crystal & method & remark & effective workfunction Φ$_{eff}$ [eV] \\
\hline
largely disordered Y$_3$Mo/HfO$_2$ gate stack & ML-r²SCAN & a learned potential made the glass; this method failed a lab check & 3.34 \\
Ca$_3$Sn/Al$_2$O$_3$ gate stack & ML-r²SCAN & a learned potential made the glass; this method failed a lab check & 3.21 \\
Ti$_3$Ba/SiO$_2$ gate stack & ML-r²SCAN & a learned potential made the glass; this method failed a lab check & 2.81 \\
crystalline Hf3NbN4 on amorphous SiO2 & ML-r²SCAN & a learned potential made the glass; this method failed a lab check & 4.76 \\
Hf3V on amorphous ZrO2 & ML-r²SCAN & a learned potential made the glass; this method failed a lab check & 3.71 \\
largely disordered CuNb/SiO$_2$ gate stack & ML-r²SCAN & a learned potential made the glass; this method failed a lab check & 3.96 \\
Mg$_3$Ba/SiO$_2$ gate stack & ML-r²SCAN & a learned potential made the glass; this method failed a lab check & 2.90 \\
Zr3Ni on amorphous Al2O3 & ML-r²SCAN & a learned potential made the glass; this method failed a lab check & 3.68 \\
HfV/Al$_2$O$_3$ gate stack & ML-r²SCAN & a learned potential made the glass; this method failed a lab check & 3.60 \\
CuTa/ZrO$_2$ gate stack, interfacial oxygen 4.5 nm⁻² & ML-r²SCAN & a learned potential made the glass; this method failed a lab check & 4.15 \\
Mg$_3$Co/Al$_2$O$_3$ gate stack & ML-r²SCAN & a learned potential made the glass; this method failed a lab check & 3.34 \\
Pt$_3$Tl/HfO$_2$ gate stack & ML-r²SCAN & a learned potential made the glass; this method failed a lab check & 4.66 \\
largely disordered LuTi on amorphous ZrO2 with 7 O/nm² between them & ML-r²SCAN & a learned potential made the glass; this method failed a lab check & 3.44 \\
CuCr/HfO$_2$ gate stack & ML-r²SCAN & a learned potential made the glass; this method failed a lab check & 3.92 \\
NbSi3 on amorphous Al2O3 & ML-r²SCAN & a learned potential made the glass; this method failed a lab check & 4.15 \\
Ba$_3$In/ZrO$_2$ gate stack & ML-r²SCAN & a learned potential made the glass; this method failed a lab check & 3.52 \\
Mg$_3$Lu/Al$_2$O$_3$ gate stack & ML-r²SCAN & a learned potential made the glass; this method failed a lab check & 3.37 \\
Tl$_3$Si/HfO$_2$ gate stack & ML-r²SCAN & a learned potential made the glass; this method failed a lab check & 3.86 \\
crystalline HfW/Al$_2$O$_3$ gate stack & ML-r²SCAN & a learned potential made the glass; this method failed a lab check & 3.83 \\
Pd$_3$Ta/HfO$_2$ gate stack & ML-r²SCAN & a learned potential made the glass; this method failed a lab check & 4.31 \\
V$_3$Si/SiO$_2$ gate stack & ML-r²SCAN & a learned potential made the glass; this method failed a lab check & 4.10 \\
Hf3Mn on amorphous ZrO2 & ML-r²SCAN & a learned potential made the glass; this method failed a lab check & 3.70 \\
Au$_3$Si/HfO$_2$ gate stack & ML-r²SCAN & a learned potential made the glass; this method failed a lab check & 4.25 \\
crystalline ZrC/ZrO$_2$ gate stack & ML-r²SCAN & a learned potential made the glass; this method failed a lab check & 4.39 \\